ML estimates (not first-principles results):

Within ML-RPBE, the (110) surface of TiGe2 (space group Fddd) is found to have a DFT-RPBE adsorption energy E_ads of H of 0.0 eV. a Pd₆MnTe(001) slab (space group C2/m, #12) was studied in an ML model of the study of adsorption in HSE06+D4 (starting from r2SCAN+rVV10's structures), where its adsorption energy E_ads of CO calculated using HSE06 with the D4 dispersion correction equals -1.9 eV. Within ML-RPBE, the (110) surface of Lu2IrAg (space group Fm-3m) is found to have a DFT-RPBE adsorption energy E_ads of H of -0.6 eV. Within ML-RPBE, a Nb₆ZnCo₂Al₃(100) slab (space group Immm, #71) is found to have a DFT-RPBE adsorption energy E_ads of N of -1.9 eV. Within an ML model of the study of adsorption in HSE06 (starting from r2SCAN's structures), a Mg₂CoH₇(111) slab (space group Fm-3m, #225) is found to have an E_ads of CO (HSE06) of -0.3 eV. Within ML-r²SCAN, a TiNiCuIn(311) slab (space group F-43m, #216) is found to have a r²SCAN ΔE_ads(S) of -3.0 eV. The (210) surface of MnCo10Ga9 (space group I4/m) was studied in ML-RPBE, where its CH₃ adsorption energy (RPBE) equals 0.6 eV. A (010)-oriented surface of FeOF (iron oxyfluoride) (space group Pbam, #55) was studied in ML-r²SCAN, where its H₂O adsorption energy (r2SCAN) equals -0.8 eV. The (001) surface of Ti2NbPt (space group P4/mmm) was studied in an ML model of the study of adsorption in HSE06 (starting from r2SCAN+rVV10's structures), where its ΔE_H* (HSE06) equals -1.0 eV. Within an ML model of the study of adsorption in HSE06 (starting from r2SCAN's structures), a Sc₂MgN(010) slab (space group Pmmn, #59) is found to have a ΔE_N* (HSE06) of -2.5 eV. The (0001) surface of Sc2Fe2I (space group P63/mmc) was studied in ML-RPBE, where its DFT-RPBE adsorption energy E_ads of S equals -2.1 eV. Within an ML model of the study of adsorption in HSE06+D4 (starting from r2SCAN+rVV10's structures), a TlCuCdSiS₄(0001) slab (space group P3₁, #144) is found to have a S* adsorption energy ΔE_ads (hybrid DFT, HSE06+D4) of 0.8 eV. Within ML-RPBE, the (010) surface of Mg5ZrRh6 (space group Cmmm) is found to have an OH adsorption energy (RPBE) of -0.7 eV. Within an ML model of the study of adsorption in HSE06 (starting from r2SCAN+rVV10's structures), a (110)-oriented surface of ZnS (zinc sulphide) (space group F-43m, #216) is found to have a ΔE_S* (HSE06) of 1.1 eV. Within ML-RPBE, a Zr₃ZnO(211) slab (space group Pm-3m, #221) is found to have a DFT-RPBE adsorption energy E_ads of Cl of -2.6 eV. Within ML-RPBE, the (001) surface of Os6AlGe (space group P4/mmm) is found to have a DFT-RPBE adsorption energy E_ads of H of -0.4 eV. Within ML-RPBE, a Bi₅CoFe₄O₁₅(102) slab (space group P1, #1) is found to have a CO adsorption energy (RPBE) of -0.4 eV. Within ML-RPBE, a CuAg₂(114) slab (space group I4/mmm, #139) is found to have a HCOO adsorption energy (RPBE) of -0.6 eV. Within ML-RPBE, the (001) surface of Ba6Ge5 (space group C2/m) is found to have a CH₃ adsorption energy (RPBE) of 0.5 eV. a Mg₃Pd₄Au(100) slab (space group Pmmm, #47) was studied in ML-RPBE, where its DFT-RPBE adsorption energy E_ads of N equals 1.3 eV. Within an ML model of the study of adsorption in HSE06+D4 (starting from r2SCAN's structures), a BaMg₂InGe(100) slab (space group I4mm, #107) is found to have a H* adsorption energy ΔE_ads (hybrid DFT, HSE06+D4) of -0.5 eV. an Ir₄MnGa₃(110) slab (space group P4/mmm, #123) was studied in ML-RPBE, where its CO adsorption energy (RPBE) equals -1.9 eV. The (101) surface of Nb5Sb4 (space group I4/m) was studied in an ML model of the study of adsorption in HSE06 (starting from r2SCAN's structures), where its ΔE_H* (HSE06) equals -0.4 eV. The (010) surface of CsRb2VSe3S (space group Cmc21) was studied in an ML model of the study of adsorption in HSE06+D4 (starting from r2SCAN+rVV10's structures), where its H* adsorption energy ΔE_ads (hybrid DFT, HSE06+D4) equals 0.0 eV. Within ML-RPBE, a WRhSi(101) slab (space group Pnma, #62) is found to have an OH adsorption energy (RPBE) of -0.9 eV. Within ML-RPBE, the (100) surface of CaIr3B (space group Pc) is found to have a DFT-RPBE adsorption energy E_ads of N of -0.7 eV. The (110) surface of Y2RhGa (space group Fm-3m) was studied in ML-RPBE, where its DFT-RPBE adsorption energy E_ads of C equals 2.0 eV. a Ni₃Si₂(0001) slab (space group P-3m1, #164) was studied in ML-r²SCAN, where its r²SCAN ΔE_ads(H) equals -0.2 eV. Within ML-RPBE, an Y₆C₂Bi₃(116) slab (space group I4/mmm, #139) is found to have an OOH adsorption energy (RPBE) of 1.4 eV. Within ML-r²SCAN, a TaPd₁₅Al₄(213) slab (space group P4/mmm, #123) is found to have a NH₃ adsorption energy (r2SCAN) of -1.2 eV. a CeCuAgIn(110) slab (space group F-43m, #216) was studied in ML-RPBE, where its DFT-RPBE adsorption energy E_ads of O equals -2.1 eV. The (131) surface of Co3GaSn5 (space group C2/m) was studied in an ML model of the study of adsorption in HSE06 (starting from r2SCAN's structures), where its ΔE_S* (HSE06) equals -1.0 eV.